These calculated values have been blurred a little, so none is exact

Formula; Symmetry; System; Theory; Remark; (-1/+1) transition level above the valence band [eV]
monoclinic hafnium oxide; P21/c, No. 14; Ca–Li defect pair (Ca_Hf–Li_i); approximate HSE; the host may rearrange around Ca_Hf–Li_i(+1); 0.61